Estimated by a model fitted to DFT

Compound & Space group & System & Theory & Pair binding energy at total charge -1 [eV] \\
\hline
monoclinic HfO2 & P21/c & Se_O substitutional defect as a nearest neighbour of the Cu-on-Hf substitution & estimated HSE06 & 2.65 \\